Rough figures, taken from calculations and perturbed at random.

Applied to Ge migration by the interstitial mechanism in AlN (P63mc, wurtzite, charge 0), approximate r²SCAN gives the upper bound on the migration barrier (in all three dimensions) as 2.34 eV.
Here the metastable transition level below conduction band (0/-1) for a H interstitial complexed with a H interstitial (H_i–H_i) in cubic Y2O3 is given by approximate HSE06 as about 0.12 eV.
We report the approximate HSE06 binding energy (positive if they attract) (B_Be(-4) + Li_Be(-1) + e⁻ → B_Be–Li_Be(-6)) for B at the Be position complexed with Li at the Be position (B_Be–Li_Be) in bromellite (BeO) (remark: B_Be–Li_Be(-6) can rearrange into a lower defect; some electrons of B_Be–Li_Be(-6) may be the host's own; B_Be–Li_Be(-6) may not be converged; B_Be(-4) can rearrange into a lower defect; B_Be(-4) may not be converged) as about -1.88 eV.
With exchange and correlation described by approximate HSE06, the energy relative to the main interface site (in place of In, in the interior of In0.5Al0.5As) for Si in place of Al, Ga or In at the interface of In0.5Al0.5As on In0.5Ga0.5As(001) (1.44×10¹⁴ per cm²) is about 0.17 eV.
According to approximate HSE06 + spin-orbit coupling, the segregation energy from the bulk for B for Ge in plane 1 (site 3, with 1 Ti, 2 Ge and 1 Si as neighbours) at a contact of amorphous Ti0.33(Si,Ge)0.67 on Si0.5Ge0.5, sample 2 equals 0.1 eV.
For S migration by the vacancy mechanism in SnO2 (P42/mnm, rutile, on O's site, paired with a vacancy of O, charge +2), the approximate r²SCAN top of the highest hop in which the guest moves is about 2.24 eV.
For a Sn vacancy complexed with a H interstitial (V_Sn–H_i) in rutile SnO2 (P42/mnm) (remark: v_Sn–H_i(+1) can rearrange into a lower defect; the host may rearrange around v_Sn–H_i(+1); the host may rearrange around v_Sn–H_i(0); v_Sn–H_i can rearrange into a lower defect), we find the approximate HSE06 transition level below conduction band (+1/0) to be about 1.6 eV.
The table lists the approximate HSE06 metastable transition level above valence band (+1/0) for Cl at the Te position complexed with Ga at the Cd position (Cl_Te–Ga_Cd) in CdTe as 1.2 eV.
Within the approximate r2SCAN+rVV10 with HSE06 band edges approximation, the hole barrier for a B2 TiRe (110) contact to cubic MgS (100) (remark: this method failed a lab check: a barrier's change between two metals on one substrate) takes the value 3.06 eV.
In this work, the electron barrier for AlAs (001) covered by ScSn2 (remark: this method failed its lab check) at the approximate r2SCAN with HSE06 band edges level is about 0.4 eV.
Method: approximate r²SCAN; property: top of the highest hop in which the guest moves; structure: Ga migration by the vacancy mechanism in ZnSe (F-43m, zinc-blende, on Zn's site, paired with a vacancy of Zn, charge -1); value: 2.0 eV.
[approximate r²SCAN] The segregation energy at the deepest site for aluminum in hexagonal close-packed cobalt at 800 K is about -0.20 eV.
